Estimates for ideal, clean interfaces

crystal & functional & remark & work of separation (WoS) [J m⁻²] \\
\hline
Cmcm Pd$_{3}$S(001) covered by I4/mmm Mn$_{2}$Au(001) & estimated r2SCAN+rVV10 & - & 3.22 \\
F$\bar{4}$3m YNiSb(100) covered by F$\bar{4}$3m TmNiSb(110) & estimated r2SCAN+rVV10 & - & 2.13 \\
Fm-3m InTe(111) on Im-3m W(110) & estimated r2SCAN+rVV10 & - & 2.18 \\
P$\bar{3}$m1 MgI$_{2}$(0001) covered by Fm$\bar{3}$m Au(100) & estimated r2SCAN+rVV10 & this method failed a lab check: work of separation & 0.36 \\
P63/mmc Sr(10-10) on Pnma NiSi(001) & estimated r2SCAN+rVV10 & - & 2.07 \\
Pm-3m LaZn(100) on P63/mmc Sr(10-10) & estimated r2SCAN+rVV10 & - & 1.42 \\
Pnma SrSnO$_{3}$(001) covered by P31c Si$_{3}$N$_{4}$(10$\bar{1}$0) & estimated r2SCAN+rVV10 & - & 2.53 \\
Fm$\bar{3}$m KH(110) covered by P4/nmm TmOI(001) & estimated r2SCAN+rVV10 & - & 0.19 \\
Cmc2$_{1}$ Ag$_{2}$GeS$_{3}$(100) covered by P6$_{3}$/mmc Zn(0001) & estimated r2SCAN+rVV10 & this method failed a lab check: work of separation & 0.7 \\
P6$_{3}$/mmc Zr(10$\bar{1}$1) covered by I4$_{1}$/amd YSi$_{2}$(001) & estimated r2SCAN+rVV10 & - & 3.65 \\
P$\bar{3}$m1 HfTe$_{2}$(0001) covered by Fm$\bar{3}$m Pd(111) & estimated r2SCAN+rVV10 & - & 1.27 \\
I4$_{1}$/amd LuPO$_{4}$(110) covered by Fd$\bar{3}$m MgAl$_{2}$O$_{4}$(111) & estimated r2SCAN+rVV10 & - & 1.73 \\